Machine-learning estimates, not calculations

Formula; Theory; Work of separation [J/m²]
Th(111) on top of LiGa(110); estimated r2SCAN+rVV10; 1.79
Hf5Al3N(10-11) on top of NiAl(110); estimated r2SCAN+rVV10; 3.07